Estimated by a model fitted to DFT

Within ML-r2SCAN+rVV10, Ca4Sb2O(001) (I4/mmm) covered by LaBi(100) (Fm-3m) (remark: this method failed a lab check: work of separation) is found to have a W_sep of 1.09 J/m².
YB12(111) (Fm-3m) covered by LuS(100) (Fm-3m) was studied in ML-r2SCAN+rVV10, where its W_sep equals 3.64 J/m².